Calculated results with some random noise added

compound; system; theory; remark; result
monoclinic HfO2; nearest-neighbor pair of a vacancy on the Hf site and Sn in place of one Hf atom; approximate HSE06; "the host may rearrange around Sn_Hf–v_Hf(-2); Sn_Hf–v_Hf can rearrange into a lower defect; the host may rearrange around v_Hf(-2)"; binding energy (positive if they attract) (Sn_Hf(0) + v_Hf(-2) → Sn_Hf–v_Hf(-2)) 0.3 eV
zinc-blende GaSb; H interstitial adjacent to a vacancy on the Ga sublattice; approximate HSE06; -; reaction energy gain for v_Ga(-3) + H_i(+1) → v_Ga–H_i(-2) 1.58 eV